formula	symmetry	case	method	remark	result
bilayer FeS2 in the 1T′ phase	-	-	ML-r2SCAN+rVV10	this method failed a lab check	energy per unit area required to separate the layers 0.495 J m-2
Ho2Si4CN6 (010)	P21/c	-	ML-DFT (r2SCAN)	-	surface energy per unit area 2.04 J m-2
Zn3SeS2	Cc	Li-for-Zn substitution	ML-hybrid DFT (HSE06)	further charges may be stable	(0/-) charge transition level above the VBM 0.10 eV
Mo3SeBr4Cl3	P3m1	-	ML-r2SCAN+rVV10	-	hole effective mass 7.3 m0
amorphous Si61Co31Ti8 oxide	-	-	ML-r2SCAN+rVV10	a learned potential made the glass	elastic modulus 63 GPa
Lu3TaNbGa3O14	P-1	-	ML-DFT (r2SCAN)	-	effective mass of electrons 3.2 m0
interface of Ge0.90625Si0.09375 with AlAs on a (001) GaAs substrate	-	-	ML-HSE06+SOC	this method failed a lab check	valence band offset E_v(Si0.09375Ge0.90625) − E_v(AlAs) 1.18 eV
magnesium nitride chloride	I41/amd	-	ML-r2SCAN+rVV10	-	bulk elastic modulus 86 GPa
Lu2O3	P21/c	Cl on O's site, in the growth that favours it most	ML-r2SCAN with HSE06 band edges	further charges may be stable	formation energy ΔE_f with the Fermi level at the center of the bandgap 0.43 eV
Hf8Te7 (103)	I4mm	-	ML-DFT (r2SCAN)	-	work function φ 3.66 eV
Fe(110) on SnO2-terminated cubic perovskite-type BaSnO3(001)	-	-	ML-r2SCAN+rVV10	this method failed a lab check	reversible work per unit area to separate the interface into two free surfaces 2.33 J m-2
CdMg4Te4Se	Imm2	vacancy on the Se sublattice	ML-DD-RSH-CAM	further charges may be stable	(0/-) charge transition level above the VBM 3.10 eV
LaPtAu2	C2/c	(001) surface	ML-r2SCAN+rVV10	-	work function φ 4.10 eV
HfTi3N	Pmn21	neutral vacancy on the N sublattice, N-rich limit	ML-DFT (r2SCAN)	-	energy of formation 4.51 eV
Ca2HfTiSi2O10	P-1	O vacancy	ML-hybrid DFT (HSE06)	further charges may be stable	(+/0) charge transition level above the VBM 4.54 eV
Nb5V2Ga3B3	I-4m2	-	ML-DFT (r2SCAN)	-	heat of formation -0.60 eV/atom